Machine-learning estimates, not calculations

monoclinic HfO2 (P21/c), Ta substituting for Hf immediately neighbouring one Co atom in an interstitial position; ML-predicted HSE06; binding energy (positive if they attract) (between neutral defects): 0.43 eV
3C-SiC, nearest-neighbor pair of Cd replacing a Si atom and As in place of one Si atom; estimated HSE06; binding energy (attraction positive) for As_Si(+1) + Cd_Si(-2) → As_Si–Cd_Si(-1): 0.86 eV